Estimates, from a fitted model

Columns: ML-estimated band gap energy [electron-volts]; ML-estimated Young's modulus [GPa]; ML-estimated Debye temperature [kelvins]
Co0.89Nb0.11O | 2.1 180 493
Li3SmSb2 | 0.51 77 293
Na0.9K0.1Cl | 8.3 34 302
MgGeO2.4S0.6 | 4.4 120 478
ZnSc2S0.51Se3.49 | 1.4 75 275
BaZnSeF | 2.8 69 250
BaAl2S4 | 5.0 53 291
ScSBr | 3.1 45 240